formula & space group & method & bulk modulus [GPa] \\
\hline
CaZrAl3Cr2 & F-43m & ML-r2SCAN meta-GGA & 82 \\